Estimated by a model fitted to DFT

surrogate r2SCAN+rVV10 gives scandium monotelluride (10-10) deposited on CaZn2As2(0001) (remark: this method failed a lab check: work of separation) a work of separation of 0.3 J/m².
surrogate r2SCAN+rVV10 predicts that lanthanum gallate (110) deposited on Mg2PN3(100) has a work of separation of 1.7 J/m².